Properties predicted by machine learning for real and hypothetical materials (not simulated directly):

La3Mg3Bi (Cmcm) by ML-r2SCAN meta-GGA → imaginary part of the dielectric constant due to interband transitions at 0.5 eV 54
triclinic VSr2O2F5 (P-1, #2) by ML-r2SCAN meta-GGA → estimated rate of change of the minimum vertical gap with the natural logarithm of volume -0.10 eV
monoclinic Pd8AsP2 (C2/m, #12) by ML-r2SCAN meta-GGA → imaginary part of the dielectric constant due to interband transitions at 5 eV 6.68
monoclinic Sn3Co3As4 (P21/c, #14) by ML-r2SCAN+rVV10 → density of states at the Fermi energy 0.286 per eV per atom